Properties predicted by machine learning for real and hypothetical materials (not simulated directly).

At the ML-r2SCAN level, Li8PtO6 in R-3 (temperature: 300) shows an isotopically pure average lattice thermal conductivity at room temperature (r2SCAN, BTE) of 4.9 W m-1 K-1. According to ML-r2SCAN, TlCoP3Se6 in P31c (300 K) has an isotopically pure lattice thermal conductivity of 0.53 W m-1 K-1. According to ML-r2SCAN, Al2SiTe in I-42d has an isotopically pure average lattice thermal conductivity at room temperature (r2SCAN, BTE) of 17.3 W m-1 K-1. At the ML-r2SCAN+U level, CaGd4O7 in Cmcm (300 K) shows an isotopically pure lattice thermal conductivity of 3.6 W m-1 K-1. At the ML-r2SCAN level, K6Pd2Pt3Pb2F26 in P321 (300 K) shows an isotopically pure lattice thermal conductivity of 0.49 W m-1 K-1. At the ML-r2SCAN+rVV10 level, FrKS in Pnma (300 K) shows an isotopically pure lattice thermal conductivity of 0.74 W m-1 K-1. At the ML-r2SCAN level, Dy2HfO5 in Cmcm (at 300 K) shows an isotopically pure lattice thermal conductivity of 10.4 W m-1 K-1. At the ML-r2SCAN+rVV10 level, BaCaMgN2 in Cmc21 (300 K) shows an isotopically pure lattice thermal conductivity of 5.0 W m-1 K-1. At the ML-r2SCAN level, B3NO6 in C2 shows an isotopically pure average lattice thermal conductivity at room temperature (r2SCAN, BTE) of 4.8 W m-1 K-1. At the ML-r2SCAN+rVV10 level, Ba2SrCaSb2O in Immm (at 300 K) shows an isotopically pure lattice thermal conductivity of 2.29 W m-1 K-1. At the ML-r2SCAN+rVV10 level, Ba4BiAsTe in I4mm (at 300 K) shows an isotopically pure lattice thermal conductivity of 0.76 W m-1 K-1. According to ML-r2SCAN+rVV10, LiBe2GaTe4 in Pmn21 has an isotopically pure average lattice thermal conductivity at room temperature (r2SCAN, BTE) of 11.9 W m-1 K-1. According to ML-r2SCAN+rVV10, Rb3TlSn4Te10 in R3 (temperature: 300) has an isotopically pure average lattice thermal conductivity at room temperature (r2SCAN, BTE) of 0.240 W m-1 K-1. According to ML-r2SCAN+rVV10, MgZnTe2 in Pmn21 (300 K) has an isotopically pure lattice thermal conductivity of 11.0 W m-1 K-1. According to ML-r2SCAN, SrZn2O3 in Cmc21 (temperature: 300) has an isotopically pure average lattice thermal conductivity at room temperature (r2SCAN, BTE) of 4.9 W m-1 K-1. According to ML-r2SCAN+U, Al2OsSeO8 in C2/c (300 K) has an isotopically pure lattice thermal conductivity of 18.6 W m-1 K-1. According to ML-r2SCAN+rVV10, K3Sr3Ag6P3Se14O in P-1 has an isotopically pure average lattice thermal conductivity at room temperature (r2SCAN, BTE) of 0.316 W m-1 K-1. According to ML-r2SCAN, Li8Mg3Ge4TeSe12 in P-1 (300 K) has an isotopically pure lattice thermal conductivity of 1.32 W m-1 K-1. At the ML-r2SCAN level, CsYW2O8 in P2/c (300 K) shows an isotopically pure lattice thermal conductivity of 1.64 W m-1 K-1. According to ML-r2SCAN, Ca7ZrN6 in Ibam (300 K) has an isotopically pure lattice thermal conductivity of 3.3 W m-1 K-1. At the ML-r2SCAN+rVV10 level, bismuth indate in P21/c (300 K) shows an isotopically pure lattice thermal conductivity of 3.3 W m-1 K-1. At the ML-r2SCAN level, BaSr3Y8S16 in P212121 shows an isotopically pure average lattice thermal conductivity at room temperature (r2SCAN, BTE) of 1.82 W m-1 K-1. According to ML-r2SCAN, AgHg2AlSe4 in I-4 (temperature: 300) has an isotopically pure average lattice thermal conductivity at room temperature (r2SCAN, BTE) of 0.35 W m-1 K-1. According to ML-r2SCAN, RbCd(CO3)F in P-6c2 (at 300 K) has an isotopically pure lattice thermal conductivity of 1.07 W m-1 K-1. At the ML-r2SCAN+rVV10 level, Rb4SrU3S12 in Im-3m (temperature: 300) shows an isotopically pure average lattice thermal conductivity at room temperature (r2SCAN, BTE) of 1.37 W m-1 K-1. At the ML-r2SCAN+rVV10 level, LuIn7Al24P32 in P-43m (temperature: 300) shows an isotopically pure average lattice thermal conductivity at room temperature (r2SCAN, BTE) of 23.1 W m-1 K-1. According to ML-r2SCAN+U, Sr2VWO6 in C2/m (300 K) has an isotopically pure lattice thermal conductivity of 4.6 W m-1 K-1. At the ML-r2SCAN level, Mg6MoWSe6O6 in R3 (300 K) shows an isotopically pure lattice thermal conductivity of 4.5 W m-1 K-1. At the ML-r2SCAN level, Zn3CdS4 in I-42m (temperature: 300) shows an isotopically pure average lattice thermal conductivity at room temperature (r2SCAN, BTE) of 14.8 W m-1 K-1. According to ML-r2SCAN, Bi2CdGeO6 in Pbcn (at 300 K) has an isotopically pure lattice thermal conductivity of 1.15 W m-1 K-1. According to ML-r2SCAN+rVV10, Ag2MgGeSe4 in I-4 (at 300 K) has an isotopically pure lattice thermal conductivity of 0.43 W m-1 K-1. According to ML-r2SCAN, Lu2Hf2O7 in Fd-3m (temperature: 300) has an isotopically pure average lattice thermal conductivity at room temperature (r2SCAN, BTE) of 1.47 W m-1 K-1.